Machine-learned estimates follow: all values approximate what the named method would give, and none is a calculation or measurement. Some random noise has been added.

When the PtZn/Si (001) heterointerface hosting a substitutional S atom (remark: an idealized interface) is treated with ML-predicted DFT (r2SCAN), the segregation energy per atom (most stable interface position minus a position inside the semiconductor) is -2.0 eV.
For PtCoO2 (11-20) (delafossite type) covered first with an amount of Cl equivalent to 0.44 ML and then with Rh (111) (remark: not checked against measurements), ML-predicted DFT (r2SCAN) gives the work of adhesion (energy per area to part the interface into relaxed surfaces, leaving the impurity where the energy is lower) as 0.8 J/m2.
Turning to a single B atom replacing Si at the NiAl/Si (110) interface (remark: an idealized interface), the ML-predicted DFT (r2SCAN) best-site segregation energy (interface minus semiconductor interior) amounts to -0.7 eV.
The predicted segregation energy (negative when the best interface site is more stable than a site inside the semiconductor) for the Nb_i defect at the Si (111) face beneath a layer of VIr3 (remark: an idealized interface), using ML-predicted DFT (r2SCAN), is -2.7 eV.
For a layer of Cu (001) on a substrate of CoSi (110) (FeSi type) with 1.3e15 atoms/cm² of Cl sandwiched between them (remark: not checked against measurements), we find the ML-predicted DFT (r2SCAN) relaxed adhesion energy (work per area to split the interface, minimized over which surface keeps the impurity) to be about 1.4 J/m2.
For the Sb_O-Cd_Si complex in quartz (silicon(IV) oxide) (P3221, trigonal), we find the ML-predicted hybrid DFT (HSE06) Eb (> 0 is attractive) for neutral defects to be 5.7 eV.
Going by ML-predicted DFT (r2SCAN), the impurity-modified work of separation for Ni2Si (100) (Co2Si type) coated with Ba (110), with S at an areal density of 6.8 nm^-2 at the boundary (remark: not checked against measurements) should be 1.4 J/m2.
